Formula & Theory & Remark & Volumetric mass density [g/cm^3] \\
\hline
non-crystalline Zr0.5Al0.34La0.16O1.75 & ML-r2SCAN+rVV10 & a learned potential made the glass & 5.00 \\
non-crystalline P9Sb11Sn10Te70 & ML-r2SCAN+rVV10 & a learned potential made the glass & 5.70 \\
non-crystalline Ti0.8Ba0.2O1.8 & ML-r2SCAN+rVV10 & a learned potential made the glass & 4.31 \\
amorphous Co79Al16Mg5 & ML-DFT-r2SCAN & a learned potential made the glass & 7.39 \\